Approximate values from a learned model

Calculations on P-6m2 WN(10-10) on I4/mcm Ta2B(001) with ML-r2SCAN+rVV10 yield a Φ(film) − Φ(substrate) of 0.08 eV. Calculations on CaMn2Bi2 (space group P-3m1) with ML-r2SCAN+rVV10 yield a me* (∥ ab) of 0.70 m0. Calculations on Na3GaSiO5 (space group Pna2_1) with ML-r2SCAN meta-GGA yield a maximum shear piezoelectric charge constant of 12.2 pC/N. With ML-r2SCAN+U shifted to the HSE06 gap, we obtain for PdAg2F8 (space group C2/c) a refractive index n (λ = 589 nm) of 2.42. With ML-r2SCAN+rVV10, we obtain for Ir(111)/MoN(0001) (remark: this method failed a lab check) a wetting angle θ of 82 deg. With ML-r2SCAN meta-GGA, we obtain for WP6Pt (space group Amm2) a DOS at EF with SOC of 0.189 per eV per atom. With ML-r2SCAN meta-GGA, we obtain for Mg3Rh4Au (space group P2_1) a colour parameter L* of 80.8. Calculations on K8Tb3Gd3Sc2O16 (space group I4) with ML-r2SCAN meta-GGA yield an energy offset between the first and second valence bands of 0.003 eV.